Surrogate-model predictions

## monoclinic ZrO2, extra, interstitial nickel atom beside a niobium atom occupying a zirconium site
ML-predicted HSE06 results
remark: shallow levels aren't counted
energy of the +1/0 transition above the valence band top: 3.73 eV

## rutile GeO2, complex of a Li_Ge substitution and a Na atom occupying a Ge site
ML-HSE06 results
fixed-charge binding energy for Li_Ge(0) + Na_Ge(0) → Li_Ge–Na_Ge(0): 2.65 eV

## La2O3 (P-3m1), Br_O with a neighbouring V_O in charge state +1, hexagonal
estimated r2SCAN results
migration enthalpy: 2.7 eV

## polar orthorhombic HfO2, complex of La in place of one Hf atom and S replacing an O atom
ML-estimated HSE06 results
E_B (neutral): 1.36 eV